# Properties predicted by machine learning for known or invented materials

With ML-r²SCAN+U, we obtain for monoclinic W2Rh5 (P2/m) a plasma frequency of 4.27 eV.
Calculations on Y4Ga2Sb9Pb22 (Cm) with ML-r²SCAN, from the Fermi surface yield a mean plasma frequency of 2.39 eV.
With ML-r2SCAN meta-GGA, we obtain for Pr12Ni6Sn (Im-3) a plasma energy in r2SCAN of 1.88 eV.
With ML-r2SCAN meta-GGA, we obtain for Y4Ga5Si2 (P2/m) a plasma frequency of 3.70 eV.
Calculations on monoclinic CePd2Ge2 (C2/c) with ML-r2SCAN meta-GGA yield a plasma frequency of 2.82 eV.
With ML-r2SCAN meta-GGA, we obtain for orthorhombic Y2Pt3Au4 (Fmmm) a plasma frequency of 3.85 eV.
With ML-r2SCAN meta-GGA, we obtain for tetragonal La8Mg12AlGa3 (P4/mmm) a plasma frequency of 2.25 eV.
Calculations on tetragonal ordered Ba0.5Sr0.5In (P4/mmm) with ML-r2SCAN meta-GGA yield a plasma frequency of 4.46 eV.
Calculations on V5CrGa2 (I4/mmm) with ML-r2SCAN meta-GGA yield a plasma frequency of 2.67 eV.
With ML-r2SCAN meta-GGA, we obtain for orthorhombic Nb3Al4MoPd2 (Pma2) a plasma frequency of 2.81 eV.
With ML-r2SCAN meta-GGA, we obtain for tetragonal Zr4CuZn (I422) a plasma frequency of 2.98 eV.
Calculations on triclinic Sc5Mn2Al4 (P-1) with ML-r2SCAN meta-GGA yield a plasma frequency of 2.02 eV.
Calculations on monoclinic CuGeS3 (P2_1/m) with ML-r²SCAN+rVV10 yield a plasma frequency of 2.12 eV.
With ML-r2SCAN meta-GGA, we obtain for CaMgPd2Ga2 (P-3m1) a plasma frequency of 6.08 eV.
With ML-r2SCAN meta-GGA, we obtain for orthorhombic Ba3In8Ga3 (Immm) a plasma frequency of 3.78 eV.
With ML-r2SCAN meta-GGA, we obtain for rhombohedral Th2Ni7 (R-3m) a plasma frequency of 2.34 eV.
With ML-r2SCAN meta-GGA, we obtain for hexagonal CaY4Nb10N16 (P6_3/mcm) a plasma frequency of 1.95 eV.
Calculations on trigonal LaCaZn2Ga2 (P-3m1) with ML-r2SCAN meta-GGA yield a plasma frequency of 3.60 eV.
With ML-r2SCAN meta-GGA, we obtain for monoclinic MnZnInAu8 (C2/m) a plasma frequency of 6.26 eV.
Calculations on tetragonal Mn2Pt9As (P4/mmm) with ML-r2SCAN meta-GGA yield a plasma frequency of 3.89 eV.
Calculations on LiSrBiN2 (P42/mmc) with ML-r2SCAN meta-GGA yield a plasma frequency of 3.55 eV.
Calculations on orthorhombic MgTiAl2Cu10Ag2 (Fdd2) with ML-r2SCAN meta-GGA yield a plasma frequency of 3.50 eV.
Calculations on tetragonal Y3Ni4Ge4 (I4_1) with ML-r2SCAN meta-GGA yield a plasma frequency of 3.07 eV.
Calculations on rhombohedral HgNiSe2 (R-3m) with ML-r²SCAN+rVV10 yield a plasma frequency of 1.99 eV.
With ML-r2SCAN meta-GGA, we obtain for tetragonal Zn6Te9Pt65 (P4/mmm) a plasma energy in r2SCAN of 2.76 eV.
Calculations on monoclinic Ag2Ca5Ti4 (C2/m) with ML-r2SCAN meta-GGA yield a plasma frequency of 1.60 eV.
With ML-r2SCAN meta-GGA, we obtain for tetragonal Cr3Ni12In (P4/mmm) a plasma frequency of 2.83 eV.
Calculations on rhombohedral Ca3AlGeTe2 (R3m) with ML-r²SCAN+rVV10 yield a plasma frequency of 1.92 eV.
With ML-r2SCAN meta-GGA, we obtain for orthorhombic Sc3In2Sn2 (Immm) a plasma frequency of 3.24 eV.
With ML-r2SCAN meta-GGA, we obtain for cubic Ca2PtAu (Fm-3m) a plasma frequency of 6.17 eV.
Calculations on orthorhombic La5Mg2O2 (Ima2) with ML-r²SCAN+rVV10 yield a plasma frequency of 1.83 eV.
Calculations on tetragonal Cs3In2Br7 (I4/mmm) with ML-r²SCAN+rVV10 yield a plasma frequency of 2.29 eV.